Estimates for ideal, clean interfaces

cubic Ca3SnO (110) with a 4H SiC (11-20) overlayer
functional: estimated r2SCAN+rVV10
work of separation: 1.46 J/m^2

cubic AlAs (110) with an orthorhombic Cu3Al (100) overlayer
functional: estimated r2SCAN+rVV10
remark: this method failed a lab check: work of separation
work of separation: 1.48 J/m^2